Neural-network predictions

ML-r2SCAN predicts that CrZr2Hf2SBr17 (P1, No. 1) has an electronic permittivity by r2SCAN of 4.0.

ML-r2SCAN and r2SCAN+rVV10 gives Be5ZnTe6 (P3m1, No. 156) an electronic permittivity of 7.0.

ML-HSE06 predicts that Rb2Ge4O9 (P63/m) has an electronic permittivity of 2.9.

ML-r2SCANh predicts that In3Li3Te6P4S10 (I-42m, No. 121) has an electronic permittivity of 5.8.

ML-r2SCAN gives ZnHgCl4 (Cmc2_1, No. 36) an electronic permittivity by r2SCAN of 3.4.

ML-r2SCAN+U and HSE06 predicts that Sr4FeOsO8 (Cmmm) has an electronic permittivity of 4.6.

ML-HSE06, on the structure from r2SCANh gives Sc2ZrHfSb2O12 (P2, No. 3) an electronic permittivity in HSE06 of 4.0.

ML-PBE0 gives YGaB2O6 (R-3, No. 148) an electronic permittivity of 3.2.

ML-HSE06 predicts that MgPo2 (Pnnm, No. 58) has an electronic permittivity of 13.

ML-HSE06 gives LaMg3Be3InAs6 (R3m) an electronic permittivity of 10.

ML-r2SCAN gives K3P (P63/mmc) an electronic permittivity of 5.9.

ML-r2SCAN predicts that Ir7BiGd8O24 (P-1, No. 2) has an electronic permittivity of 7.4.

ML-r2SCANh gives Ga2InP3 (Imm2, No. 44) an electronic permittivity of 9.

ML-r2SCAN predicts that Sr2PaVS6 (P21/c) has an electronic permittivity by r2SCAN of 8.0.

ML-r2SCAN gives YLi6Sb3 (Fdd2, No. 43) an electronic permittivity by r2SCAN of 10.

ML-HSE06 predicts that Mn2O3F (Imma) has an electronic permittivity of 6.5.

ML-HSE06 predicts that SnZnBe12Te3Se12 (P4_2cm, No. 101) has an electronic permittivity of 6.1.

ML-HSE06 predicts that TaGaBa2O6 (Fm-3m, No. 225) has an electronic permittivity of 4.3.

ML-r2SCAN+U and HSE06 predicts that Cr2Li6Br3F9 (P2_12_12, No. 18) has an electronic permittivity of 2.5.

ML-r2SCAN gives Mg12Al14O33 (I-4) an electronic permittivity by r2SCAN of 2.6.

ML-r2SCAN gives zinc germanate (Pmn2_1, No. 31) an electronic permittivity of 3.5.

ML-HSE06 predicts that GaTi2SnO6 (P1, No. 1) has an electronic permittivity of 5.4.

ML-HSE06 gives AgSbSeO6 (P-31c, No. 163) an electronic permittivity of 4.0.

ML-r2SCAN gives Sb7Te3AsRu4 (Pmn21) an electronic permittivity of 21.